Estimates, from a fitted model

Panel (b): KYO2 [I41/amd], room-temperature ML-estimated formation enthalpy -3.07 eV atom⁻¹.
Panel (b): PtFe2NiAl4, room-temperature ML-estimated bulk modulus 184 gigapascals.
Panel (b): SbCl, room-temperature ML-estimated bulk modulus 14.4 gigapascals.
Panel (b): SrMgC2O6, room-temperature ML-estimated formation enthalpy -2.40 eV atom⁻¹.